At the ML-DFT (PBEsol) level, triclinic Co<sub>2</sub>FeAs [P1, #1] shows a phonon-limited resistivity at 300 K of 67 μΩ cm.

According to ML-r²SCAN+rVV10, tetragonal ordered Ag<sub>2</sub>Se<sub>0.5</sub>S<sub>0.5</sub> [I4<sub>1</sub>md, #109] (at 300 kelvin) has an isotopically pure lattice thermal conductivity of 0.4 W/(m K).

According to ML-r²SCAN with HSE06's shift, germanium-arsenic-tellurium-selenium glass (24 at.% Ge, 29 at.% As, 33 at.% Te and 14 at.% Se) (remark: a learned potential made the glass; this method failed a lab check) has a predicted Tauc gap of 0.7 eV.

At the ML-r²SCAN+U level, orthorhombic CaSnF<sub>4</sub> (010) [Cmc2<sub>1</sub>, #36] shows an ionization energy of 6.6 eV.